## TiIr₃ (110) (Pm3̄m)/RbHgF₃ (100) (Pm3̄m)
ML-r2SCAN+rVV10 with HSE06 band edges results
remark: this method failed a lab check
φBn: -0.11 eV

## RhTe (101̄1) (P6₃/mmc)/SrS (100) (Fm3̄m)
ML-r2SCAN+rVV10 with HSE06 band edges results
remark: this method failed a lab check
φBn: 1.59 eV

## Mo₃Te₄ (112̄0) (R3̄)/In₆S₇ (001) (P2₁/m)
ML-r2SCAN+rVV10 with HSE06 band edges results
remark: this method failed a lab check
φBn: 0.41 eV

## Ta₂Se₃ (101̄) (P2₁/m)/CaS (100) (Fm3̄m)
ML-r2SCAN+rVV10 with HSE06 band edges results
remark: this method failed a lab check
φBn: 2.16 eV

## Fm-3m TbAs(100) on I4/mcm AgAuF4(112)
ML-r2SCAN+rVV10 with HSE06 band edges results
remark: this method failed a lab check; 4f levels left out
φBn: 0.73 eV

## F-43m NiMnSb(110) on R-3m KHoS2(10-11)
ML-r2SCAN+rVV10 with HSE06 band edges results
remark: this method failed a lab check; 4f levels left out
φBn: 0.98 eV

## Co₂AlSi₂ (011̄1) (P3̄m1)/Cu₂ZnGeSe₄ (101) (I4̄2m)
ML-r2SCAN+rVV10 with HSE06 band edges results
remark: this method failed a lab check
φBn: 0.13 eV

## P42/nmc Nb4O5(100) on R3m Sb2TeSe2(0001)
ML-r2SCAN+rVV10 with HSE06 band edges results
remark: this method failed a lab check
φBn: -0.16 eV

## Nb₂B₃ (010) (Cmcm)/LiNbO₃ (112̄0) (R3c)
ML-r2SCAN+rVV10 with HSE06 band edges results
remark: this method failed a lab check
φBn: 0.87 eV

## VB (010) (Cmcm)/As₂Te₃ (100) (C2/m)
ML-r2SCAN+rVV10 with HSE06 band edges results
remark: this method failed a lab check
φBn: 0.16 eV

## Pd₇Se₄ (010) (P2₁2₁2)/GaP (100) (F4̄3m), lattice match 3
ML-r2SCAN+rVV10 with HSE06 band edges results
remark: this method failed a lab check
φBn: 1.48 eV

## Bi₃Se₄ (0001) (R3̄m)/ZnF₂ (100) (P4₂/mnm)
ML-r2SCAN+rVV10 with HSE06 band edges results
remark: this method failed a lab check
φBn: 1.01 eV